Within ML-r²SCAN, the interface between HfRh$_3$ and AlP(001) is found to have an interfacial energy σ of 0.25 J/m².
Within ML-r²SCAN, the GaSb$_3$O$_6$(01-1) surface [P-1] is found to have an IP of 5.81 eV.